ML estimates for materials that may not exist.

ML-r²SCAN predicts that La$_{12}$Sc$_{4}$Si$_{9}$Bi$_{4}$As$_{3}$ (Fmmm, No. 69) has a plasma energy ħω_p of 1.5 eV.

ML-r2SCAN+rVV10 gives Ba4Sr3LaO8 (I4/mmm) a plasma energy ħω_p of 2.7 eV.

ML-r²SCAN gives PrOs$_{2}$B$_{2}$ (praseodymium osmium boride) (Fddd, No. 70) a plasma energy ħω_p of 2.9 eV.

ML-r2SCAN+rVV10 predicts that Y$_{8}$As$_{3}$PTe$_{3}$ (R$\bar{3}$m, No. 166) has a plasma energy ħω_p of 2.6 eV.

ML-r²SCAN gives Ca2Au3Bi (R-3m) a plasma energy ħω_p of 4.6 eV.

ML-r²SCAN predicts that Mg5Rh6In (Immm) has a plasma energy ħω_p of 6.0 eV.

ML-r²SCAN predicts that PdAu2Ga3 (Pmc21) has a plasma energy ħω_p of 5.3 eV.

ML-r²SCAN predicts that SrAu$_{2}$Zn$_{3}$ intermetallic (C2/m, No. 12) has a plasma energy ħω_p of 4.7 eV.

ML-r²SCAN gives Y$_{4}$Mg$_{8}$GaRh$_{6}$ intermetallic (Pmmn, No. 59) a plasma energy ħω_p of 3.1 eV.

ML-r²SCAN predicts that ZrIZn$_{2}$ (Cmcm, No. 63) has a plasma energy ħω_p of 3.2 eV.

ML-r²SCAN predicts that La$_{3}$Au$_{4}$Y$_{4}$ intermetallic (P2$_{1}$/c, No. 14) has a plasma energy ħω_p of 1.8 eV.

ML-r²SCAN gives ScPdAg$_{2}$ intermetallic (I4/mmm, No. 139) a plasma energy ħω_p of 4.6 eV.

ML-r²SCAN gives CaCl5Mg6 (Cmmm) a plasma energy ħω_p of 3.6 eV.

ML-r²SCAN gives SrLa$_{7}$Fe$_{16}$Ni$_{4}$Ir$_{4}$ (P$\bar{4}$m2, No. 115) a plasma energy ħω_p of 1.9 eV.

ML-r2SCAN, from the Fermi surface predicts that N$_{3}$AlNi$_{2}$ (Fd$\bar{3}$m, No. 227) has a mean plasma frequency of 2.9 eV.

ML-r²SCAN gives Ca$_{2}$Pd intermetallic (C2/m, No. 12) a plasma energy ħω_p of 3.2 eV.

ML-r²SCAN gives Y2Ir3ZnSi4 (P-4m2) a plasma energy ħω_p of 4.4 eV.

ML-r²SCAN gives Zn$_{3}$Cu$_{6}$Sb$_{2}$MoAu (Cm, No. 8) a plasma energy ħω_p of 3.8 eV.

ML-r²SCAN gives MgVCo$_{6}$ intermetallic (P4/mmm, No. 123) a plasma energy ħω_p of 3.9 eV.

ML-r²SCAN predicts that La$_{3}$GeNi (Pm$\bar{3}$m, No. 221) has a plasma energy ħω_p of 3.5 eV.

ML-r²SCAN predicts that Re$_{3}$Pd$_{8}$Pt$_{9}$Au$_{4}$ intermetallic (C2/m, No. 12) has a plasma energy ħω_p of 3.1 eV.

ML-r²SCAN predicts that Y$_{6}$Bi$_{4}$Sb$_{2}$Rh$_{9}$ (I2$_{1}$3, No. 199) has a plasma energy ħω_p of 1.9 eV.

ML-r²SCAN predicts that GaFeNiPd$_{3}$ intermetallic (P4mm, No. 99) has a plasma energy ħω_p of 5.3 eV.

ML-r²SCAN predicts that Hf$_{3}$VN$_{4}$ (hafnium vanadium nitride) (Cmmm, No. 65) has a plasma energy ħω_p of 3.8 eV.